# ML estimates for known or invented materials

ML-r2SCAN+rVV10 gives CoAl (110) on an YOF (0001) substrate an interface distance d_int of 2.2 Å.
ML-r2SCAN+rVV10 gives Sb (0001) on a VC (110) substrate an interface distance d_int of 2.1 Å.
ML-r2SCAN+rVV10 gives Rh(001) on Ti-ended Ti5Si3(0001) (Mn5Si3 structure) an interface distance d_int of 1.2 Å.
ML-r2SCAN+rVV10 gives RuAl(110) on WB(112) (α-MoB structure) an interface distance d_int of 1.7 Å.